Q: What does ML-r2SCAN meta-GGA give for the CaSnMo3Se6O3 (111) surface [No. 9]?
A: The ionisation energy is 5.0 eV.